Values estimated by a neural network for possibly hypothetical materials (not calculations)

* 1L α-In2Se3 (octahedral In down) contacted by HfN(100): ML-r2SCAN+rVV10 unrelaxed separation energy per unit area 2.49 J/m2
* F-43m GaN(110)/Fm-3m Rb2Te(110) stack: ML-r2SCAN+rVV10 with HSE06 band edges valence band offset (GaN relative to Rb2Te) -0.59 eV
* Zn8PdZr3 in R3m, neutral point defect V(Zr), Zr-rich: ML-r²SCAN formation enthalpy 1.89 eV
* (10-10)-oriented SnYSr surface in P6_3/mmc: ML-r²SCAN work function φ 2.58 eV
* Al2Ba3TeO9 in P6_3mc, at 300 kelvin: ML-r2SCAN+U isotope-pure lattice thermal conductivity (LTC) 3.5 W/(m·K)
* a-SiO2/(Ac,Ho)O_x/a-HfO2 (Ac:Ho = 50:50 in the interlayer): ML-r²SCAN (remark: a learned potential made the glass; this method failed a lab check; the HfO2 is largely crystalline) threshold voltage shift -0.476 V
* CsZnSiO4H in P2_1: ML-r2SCAN+rVV10 formation energy from the elements -2.19 eV atom⁻¹
* PtS2 in Fd-3m, interstitial sulfur (S(i)) diffusion, path: the easiest: ML-r2SCAN on a learned potential's paths migration energy 0.73 eV
* Pnma NiGe(101) deposited on R-3c Ga2O3(0001): ML-r2SCAN+rVV10 with HSE06 band edges (remark: this method failed a lab check) Φ_Bn 1.49 eV
* Fm-3m NdSe(100) on Fd-3m Ca2Ta2O7(100): ML-r2SCAN+rVV10 (remark: this method failed a lab check) work of separation per unit area 1.13 J/m2
* RbNdTe4 in P4/nbm: ML-r2SCAN+rVV10 shear modulus G 18.0 GPa
* amorphous Fe61Si19Pb14Hf6 oxide: ML-r2SCAN with HSE06's shift (remark: a learned potential made the glass; this method failed a lab check) estimated Tauc bandgap E_g 3.91 eV
* Ag6SeSF2 in P2_1: ML-r²SCAN m_h* 1.09 m_e
* Ag2Bi5AsPd3 in P-3m1: ML-r2SCAN, quasi-harmonic to first order mean linear thermal expansion coefficient at room temperature from r2SCAN 16.6 10⁻⁶/K
* MoRuScCaBa4O12 in Pmmn: ML-r2SCAN+U and HSE06 ε_s 36.1
* Fe(110)/diamond-type C(001): ML-r2SCAN+rVV10 (remark: this method failed a lab check) interface separation energy 4.12 J/m2
* CdBeSi2Sb4 in I-4: ML-r²SCAN formation energy from the elements 0.04 eV atom⁻¹
* (110)-oriented FeNi6Ti5 surface in Immm: ML-r²SCAN surface energy 2.12 J/m2
* (100)-oriented AuSb2S2 surface in P2_1/m: ML-r2SCAN+rVV10 work function φ 4.72 eV
* TiCu2Al on H-terminated diamond(110): ML-r²SCAN interface energy 0.88 J/m2
* (001)-oriented Nb10Mg4Li4C3N9 surface in Cmcm: ML-RPBE RPBE adsorption energy of H -0.38 eV
* Sr5Al2Sb6 in Pnma, Eu on Sb's site: ML-HSE (remark: further charges may be stable) acceptor ionization energy (-/0) 0.44 eV
* YCaSrKTe4 in P2/m: ML-r2SCAN and r2SCAN+rVV10 ε_s 11.3
* Ag2Na2KBr5 in C2/m: ML-r2SCAN+rVV10 electron effective mass m* 0.35 m_e